Estimates for ideal, clean interfaces

hexagonal Be(10-10)/orthorhombic MgB4(100) / ML-estimated r²SCAN+rVV10 (remark: this method failed a lab check: work of separation) / interfacial work of separation 2.46 J/m2
fcc Rh(110)/MAX-phase Ti2GaN(10-10) / ML-estimated r²SCAN+rVV10 / interfacial work of separation 3.07 J/m2